Machine-learning estimates, not calculations

{"compound": "polar orthorhombic hafnia", "space_group": "Pca2₁", "system": "Hf vacancy paired with a La atom occupying a Hf lattice site (VHf–LaHf)", "method": "ML-estimated HSE06", "remark": "shallow levels aren't counted", "transition level above valence band (0/-1) [eV]": 1.11}